Estimates for ideal, clean interfaces

## cubic CaTe(100) covered by orthorhombic NiB(111)
surrogate r2SCAN+rVV10 results
remark: this method failed a lab check: work of separation
W_sep: 0.79 J/m²

## rhombohedral B6O(01-12) covered by monoclinic HfS3(001)
surrogate r2SCAN+rVV10 results
W_sep: 1.59 J/m²